ML estimates for real and hypothetical materials:

ML-hybrid DFT (HSE06) predicts that amorphous Si64Ti32Al4 oxide (remark: a learned potential made the glass) has an estimated gap with tail states of 4.68 eV.
ML-hybrid DFT (HSE06) gives the point defect N(O) in SiO2 (C2221) (remark: further charges may be stable) a transition level above valence band (0/-1) of 3.69 eV.
ML-r2SCAN+rVV10 gives monoclinic Co2Al9(101) deposited on hexagonal MoS2(0001) (remark: this method failed a lab check) a work of separation of 0.88 J/m².
ML-r2SCAN+rVV10 gives a (101)-oriented Zr2SmTe2 surface (I4/mmm) a work function of 3.53 eV.
ML-r2SCAN+rVV10 predicts that chalcopyrite MgGeP2(001) deposited on tetragonal PbTiO3(100) (remark: this method failed a lab check) has a work of separation of 1.17 J/m².
ML-r2SCAN+rVV10 predicts that amorphous B58Y31K11 oxide (remark: a learned potential made the glass) has a density of 3.37 g/cm³.
ML-r2SCAN with HSE06 band edges predicts that the point defect C(O) in BaNiO3 (P63/mmc) (growth conditions giving the lowest defect formation energy) (remark: further charges may be stable) has a formation energy with Fermi level in mid gap of 5.54 eV.
ML-DFT (r2SCAN) gives K2Be(SeO3)2 (R-3m) a static dielectric constant of 7.1.
ML-DFT (r2SCAN) predicts that a (10-14)-oriented AcHf2Nb2N7 surface (R32) has an ionization potential of 4.26 eV.
ML-DFT (r2SCAN) gives BaSr3Mg2 (P4mm) a plasma frequency of 2.89 eV.
ML-r2SCAN+U gives a (01-12)-oriented Na2Sn(PO4)2 surface (P-3) (from the bulk band edges) an ionization potential of 7.79 eV.
ML-HSE06 on a learned potential's paths gives lanthanum vacancy (V(La)) diffusion in La5Hf2O12 (C2/m) (ion charge: 3, path: the easiest) a migration barrier of 2.08 eV.